Estimates for ideal, clean interfaces

tetragonal barium ditelluride (101)/tetragonal AlGaAs2(001) [zincblende (100)] was studied in estimated r²SCAN+rVV10, where its interfacial work of separation equals 0.8 J m⁻².

MAX-phase Zr2InN(0001)/hexagonal strontium(0001) was studied in estimated r²SCAN+rVV10, where its interfacial work of separation equals 1.8 J m⁻².